{"compound": "F9SbZnZr", "space_group": "R-3", "method": "ML-r2SCAN + SOC", "r2SCAN gap with the coupling [eV]": 4.61}
{"compound": "AlAs2Rb3", "space_group": "Ibam", "method": "ML-r2SCAN+rVV10 shifted to the HSE06 gap", "direct absorption at 589 nm [per μm]": 6.8}
{"compound": "HgLiN", "space_group": "Pnma", "method": "ML-r²SCAN", "predicted gap slope with log volume [eV]": 1.22}
{"compound": "GeInMg4N2", "space_group": "Amm2", "method": "ML-r²SCAN", "remark": "probably metallic, and in good metals electrons carry most of the heat", "minimum lattice thermal conductivity [W/(m K)]": 1.10}
{"compound": "Cl8PdRb2Te2", "space_group": "C2/m", "method": "ML-r2SCAN+rVV10 shifted to the HSE06 gap", "predicted onset above band gap [eV]": 0.231}
{"compound": "Mg2MnN3", "space_group": "P-1", "system": "N vacancy, in the growth that favours it most", "method": "ML-r2SCAN with HSE06 band edges", "remark": "further charges may be stable", "formation energy with Fermi level at valence band top (charge +1) [eV]": 0.17}
{"compound": "CdHgNi12Zn2", "space_group": "Pmm2", "method": "ML-r²SCAN", "interband ε2 (0.5 eV)": 99}
{"compound": "BiLa4NSi", "space_group": "Cmcm", "method": "ML-r2SCAN+rVV10", "interband ε2 (2 eV)": 11.1}
{"compound": "Ga2NiRh2", "space_group": "P4/mbm", "method": "ML-r²SCAN", "resistivity times mean free path [×10⁻¹⁶ Ω m²]": 13.3}
{"compound": "CuAl3Te5", "space_group": "P1", "method": "ML-HSE", "predicted least direct gap with spin-orbit coupling [eV]": 2.09}
{"compound": "Ge2MgO5", "space_group": "C2/c", "system": "(110) slab", "method": "ML-r²SCAN", "filled surface states above valence top [eV]": 0.519}
{"compound": "Ca3O6SrTi", "space_group": "R-3c", "method": "ML-r2SCAN+U", "vibrational free energy (1000 K) [meV/atom]": -249}